Read every value below as a machine-learned estimate of what the stated method would give, not as a calculation or measurement. Some random noise has been added.

Modelling substitutional Si on the Ge site at the germanium (001) face beneath a layer of magnesium (remark: an idealized interface) with ML-DFT-r2SCAN, one finds that the segregation energy (energy change on moving the dopant from inside the semiconductor to its most stable interface site) is 0.1 eV.
Question: For the F_i defect at the plane of contact between aluminum and silicon (111) (remark: an idealized interface), what is the segregation energy (final minus initial energy as the dopant leaves the semiconductor interior for the best interface site) in ML-DFT-r2SCAN? Answer: about -2.0 eV.
The ML-DFT-HSE06 prediction for the complex binding energy (neutral defects, energy released on pairing) of the Li(i)–Mo(i) center in diamond cubic Si (Fd-3m) is 0.8 eV.
What does ML-DFT-r2SCAN give for the relaxed interfacial work of separation of the gold (111)/titanium nitride (001) interface with a sheet density of 7.8e14 S atoms per cm² (remark: not checked against measurements)? about 0.55 J/m2.
Note that the ML-DFT-HSE06 binding energy Eb (neutral defects, energy cost of separating the pair) for a Se atom occupying a Sb lattice site complexed with an O atom occupying a Sb lattice site in gallium antimonide (GaSb) is 0.4 eV.
Our ML-r²SCAN+rVV10 estimate of the work of separation after relaxation for the nickel (001)/baddeleyite-structured hafnium oxide (001) interface with S at a dose of 1.3e15 cm^-2 (remark: this method failed a lab check: a work of adhesion's change between two substrates) is about 0.5 J/m2.
Method: ML-DFT-HSE06; property: E_bind for neutral pair from neutral constituents (isolated defects minus complex); structure: P_O-Hf_i in rutile germanium dioxide (P4_2/mnm, #136); value: 2.36 eV.
Applied to the Si_Ge-Re_Ge complex in diamond-cubic germanium (Fd-3m), ML-DFT-HSE06 gives the binding energy for neutral pair from neutral constituents (positive if bound) as 0.39 eV.
For a film of lanthanum (111) on dititanium nitride (101) with N impurities at 6.2e14 cm⁻² at the interface (remark: not checked against measurements), the separation energy per unit area (after relaxation, impurity kept on the side that minimizes the energy) expected from ML-DFT-r2SCAN is about 2.2 J/m2.
For a system consisting of the interface between Pt3Sn (111) and V-terminated vanadium diboride (0001) containing H at a coverage of 1/3 ML (remark: this method has passed no lab check, and failed one on pairs that react), the ML-r²SCAN+rVV10 impurity-modified work of separation is 3.19 J/m2.
Note that the ML-DFT-HSE06 binding energy (neutral pair from neutral constituents, isolated defects minus complex) for Ru at an interstitial site complexed with Cd incorporated on the Si sublattice in zinc-blende SiGe (ordered alloy phase) is about 1.7 eV.
For the bulk-to-interface transfer energy (dopant energy at the best interface site minus that in the semiconductor) of the Hf3Ge2/silicon (001) interface with substitutional N (remark: an idealized interface), ML-DFT-r2SCAN yields about -2.6 eV.
For the binding energy of the complex (> 0 is attractive) for neutral pair from neutral constituents of a complex of the Mn interstitial and a substitutional Al impurity in α-germanium, ML-DFT-HSE06 yields 1.3 eV.
Checked the ML-r²SCAN+rVV10 separation energy per unit area (after relaxation, impurity kept on the side that minimizes the energy) for molybdenum (110) bonded to V-terminated SrVO3 (001) with 4.6 atoms of B per square nanometre in between (remark: this method has passed no lab check, and failed one on pairs that react) and got about 2.8 J/m2.
For a system consisting of Cu at an interstitial site placed at the TiPt8 (relaxed from COD 1522696)-on-silicon (110) interface (remark: an idealized interface), the ML-DFT-r2SCAN segregation energy (dopant energy at the best interface site minus that inside the semiconductor) is about -0.95 eV.
The predicted pairing energy (isolated defects minus complex) for neutral pair from neutral constituents for substitutional tin on the germanium site next to substitutional palladium on the germanium site in zinc blende Si0.5Ge0.5 (ordered mixed crystal), using ML-DFT-HSE06, is 0.6 eV.
The predicted binding energy (positive if they attract) (between neutral defects) for O on Si's site next to interstitial Na in diamond cubic Si (Fd-3m), using ML-DFT-HSE06, is 1.5 eV.
